# Learned estimates of DFT results for real and hypothetical materials (not simulated directly)

Calculations on monolayer MoSe2 on TaS2 with ML-r²SCAN+rVV10 with HSE06 band edges (remark: this method failed a lab check) yield an electron barrier of 1.77 eV.